# Approximate values from a learned model for possibly hypothetical materials

We ran ML-HSE06 + SOC on the CdS0.0625Se0.3125Te0.625–In0.3125Al0.5625Ga0.125Sb heterointerface on InP0.5625Sb0.4375(110) (remark: this method failed a lab check) and found that its CBO (In0.3125Al0.5625Ga0.125Sb − CdS0.0625Se0.3125Te0.625) is 0.72 eV.
When the Si0.25Ge0.75–Si0.46875Ge0.53125 heterointerface on Si(001) is calculated with ML-HSE06 + SOC (remark: this method failed a lab check), the CBO (Si0.46875Ge0.53125 − Si0.25Ge0.75) is -0.08 eV.
When Al0.625Ga0.375As0.0625Sb0.9375/AlAs0.125Sb0.875 on InAs(001) is calculated with ML-HSE06 + SOC (remark: this method failed a lab check), the CBO (AlAs0.125Sb0.875 − Al0.625Ga0.375As0.0625Sb0.9375) is -0.05 eV.
When InAs/In0.9375Ga0.0625As0.3125P0.6875 on InP(001) is calculated with ML-HSE06 + SOC (remark: this method failed a lab check), the CBO (In0.9375Ga0.0625As0.3125P0.6875 − InAs) is 0.33 eV.